Surrogate-model predictions

Within surrogate HSE06, a nearest-neighbor pair of a H_i interstitial and substitutional I on the O sublattice in HfO2 [Pca21] is found to have a binding energy (positive if they attract) (I_O(-1) + H_i(-1) → I_O–H_i(-2)) of 0.55 eV.